- In0.1875Al0.0625Ga0.75Sb/AlSb on In0.125Al0.875Sb(001): ML-HSE06+SOC (remark: this method failed a lab check) CBM of AlSb relative to In₀.₁₈₇₅Al₀.₀₆₂₅Ga₀.₇₅Sb 0.61 eV
- Ca3MgHg3Se2S5 in P-43m, Pt on Hg's site, in the growth that favours it most: ML-r2SCAN with HSE06 band edges (remark: further charges may be stable) ΔHf (EF = E_VBM + Eg/2) 1.68 eV
- LiAlSnS4 in I-4: ML-hybrid DFT (HSE06) estimated bandgap energy 3.54 eV
- Ni(111) on CrB-type VB(101): ML-r2SCAN+rVV10 (remark: this method failed a lab check) interfacial work of separation 4.60 J/m^2
- non-crystalline Sn–Te–S (44 at.% Sn, 18 at.% Te and 38 at.% S): ML-r2SCAN with HSE06's shift (remark: a learned potential made the glass; this method failed a lab check) estimated Tauc band gap 0.78 eV
- YP in F4̄3m, Y_P: ML-r2SCAN+rVV10 with HSE06 band edges (remark: further charges may be stable) acceptor ionization energy (0/−) 1.94 eV
- WNb₅S₈ in Pm: ML-DFT (r2SCAN) incompressibility 105 GPa
- amorphous Hf53Sn47 oxynitride with 13% N: ML-r2SCAN+rVV10 (remark: a learned potential made the glass) E-modulus 136 GPa
- La₂InN₃ (210) in Pnma, from the bulk band edges: ML-DFT (r2SCAN) E_vac − E_VBM 3.46 eV
- Hf₂TaGe₂ (201) in P4/mbm: ML-r2SCAN+rVV10 WF 4.38 eV
- TeSe₂ in R3̄m, Hᵢ: ML-r2SCAN+rVV10 with HSE06 band edges (remark: further charges may be stable) donor level (+/0) above Ev 0.36 eV
- NbRh/GaSb(110) interface: ML-r2SCAN with HSE06 band edges (remark: this method failed a lab check) electron injection barrier 0.35 eV